tetragonal BaAgZnAlTe4 (I-4)
functional: ML-r²SCAN+rVV10
volume per atom: 31.6 Å3/atom